crystal & space group & method & predicted E_gap [eV] \\
\hline
Ba4Al6O13 & C2 & an ML model of an optimally tuned hybrid with spin-orbit coupling & 6.4 \\
ZnSnSb2 & P21/c & ML-HSE & 0.1 \\
RbGeOF5 & P1 & ML-HSE & 5.1 \\
Na₃CuI₄ & No. 31 & ML-DD-r²SCANH with spin-orbit coupling & 4.9 \\
AgBiS₂O₈ & No. 82 & ML-HSE & 4.5 \\
Tl3CuTe2Se4 & I4 & ML-HSE & 0.2 \\
CaPoO₃ & No. 62 & ML-DD-RSH-CAM & 4.5 \\
Ni₂GeSe₂S & No. 9 & ML-HSE & 0.8 \\